Surrogate-model predictions

estimated r2SCAN+rVV10 run on trigonal Ta2C(10-10)/tetragonal TiAl(001) junction finished: work of separation = 6.66 J/m2
estimated r2SCAN+rVV10 run on hexagonal C(0001)/cubic CoGa(110) junction finished: work of separation = 0.33 J/m2
estimated r2SCAN+rVV10 run on Pm-3m YZn(110) on Fm-3m Ag(100) finished: work of separation = 2.44 J/m2
estimated r2SCAN+rVV10 run on α-Ti2Se(100)/trigonal SiO2(10-10) junction (remark: this method failed a lab check: work of separation) finished: work of separation = 2.74 J/m2
estimated r2SCAN+rVV10 run on hexagonal NbN(10-10)/orthorhombic SrSn(111) junction finished: work of separation = 1.41 J/m2
estimated r2SCAN+rVV10 run on cubic V3Sn(100)/cubic Cu3NbSe4(100) junction (remark: this method failed a lab check: work of separation) finished: work of separation = 1.55 J/m2
estimated r2SCAN+rVV10 run on hexagonal Hf(10-10)/cubic ZrC(100) junction finished: work of separation = 3.58 J/m2
estimated r2SCAN+rVV10 run on tetragonal TmOI(001)/trigonal Er2O2Se(0001) junction finished: work of separation = 0.29 J/m2
estimated r2SCAN+rVV10 run on orthorhombic BaAg2(011)/tetragonal ScVO4(100) junction (remark: this method failed a lab check: work of separation) finished: work of separation = 0.97 J/m2
estimated r2SCAN+rVV10 run on TaB(111)–K(110) interface (remark: this method has passed no lab check, and failed one on pairs that react) finished: work of separation = 1.06 J/m2
estimated r2SCAN+rVV10 run on I-4 Ti3Ge(101) on Cmcm ZrSi(001) finished: work of separation = 3.65 J/m2
estimated r2SCAN+rVV10 run on R-3c Ni3C(01-12) on I4/mmm WSi2(101) finished: work of separation = 4.32 J/m2
estimated r2SCAN+rVV10 run on Fm-3m YB12(110) on F-43m ZnS(110) (remark: this method failed a lab check: work of separation) finished: work of separation = 1.71 J/m2
estimated r2SCAN+rVV10 run on bcc W(111)/L12 ThRh3(111) junction finished: work of separation = 4.5 J/m2
estimated r2SCAN+rVV10 run on cubic V3Sn(100)/tetragonal ZnP2(001) junction (remark: this method failed a lab check: work of separation) finished: work of separation = 2.64 J/m2
estimated r2SCAN+rVV10 run on Fd-3m SrPd2(100) on Pm-3m YAg(100) finished: work of separation = 2.79 J/m2
estimated r2SCAN+rVV10 run on Pm-3m TiRe(100) on P63/mmc NbSe2(0001) finished: work of separation = 2.78 J/m2
estimated r2SCAN+rVV10 run on bcc Nb(100)/TiSi2-type RuAl2(001) junction (remark: this method failed a lab check: work of separation) finished: work of separation = 3.42 J/m2
estimated r2SCAN+rVV10 run on L12 Ni3Si(100)/orthorhombic MoO3(100) junction (remark: this method failed a lab check: work of separation) finished: work of separation = 1.67 J/m2
estimated r2SCAN+rVV10 run on hexagonal WN(10-12)/δ-Ni2Si(101) junction finished: work of separation = 4.49 J/m2
estimated r2SCAN+rVV10 run on α-Mg3Sb2(10-11)/rhombohedral RbHoSe2(10-14) junction finished: work of separation = 0.66 J/m2
estimated r2SCAN+rVV10 run on Cmcm NbB(001) on P63/mcm Hf5Ge3(10-10) finished: work of separation = 4.86 J/m2
estimated r2SCAN+rVV10 run on orthorhombic Ru4Si3(001)/tetragonal ZnGeP2(110) junction (remark: this method failed a lab check: work of separation) finished: work of separation = 2.55 J/m2
estimated r2SCAN+rVV10 run on tetragonal Ti3Ge(110)/α-Pt2Si(101) junction finished: work of separation = 3.23 J/m2